Estimates, from a fitted model

For each compound: ML-estimated bulk modulus [gigapascals]; ML-estimated formation enthalpy [eV per atom]
SSc2O5 90, -2.9
Cd2CO4 100, -1.5
Al6As 75, -0.10
Al2Sn 61, 0.03
Mn3TiSeS6 56, -1.0
Zn2.99Cd0.01As2 (space group I41/acd) 65, -0.25
AlCr3 140, -0.15
Rh4C3 240, 0.08
FePBrO2 (space group I4/mmm) 30, -1.5
RuMnZr 170, -0.36
Fe0.95Cr0.05 150, 0.04
Nb1.2Ta1.8Cr0.9S6 100, -1.2
AgLaTe (space group P63/mmc) 56, -1.1
SnMgP2 63, -0.42
CsV5Pb6O19 42, -2.0
InCeO3 150, -2.9